Estimates, from a fitted model

# ML-estimated Debye characteristic temperature [K]
Y2AsO: 356
DyNiPO: 333
Ga5GeS6: 283
Cd₀.₅Ni₀.₅O: 395
Re₂Si: 362
Cu₀.₀₂₅₅Cs₀.₀₀₄₅TaS₂: 242
Zr₂Ni₀.₉Fe₀.₁: 227
MgCo6As4: 377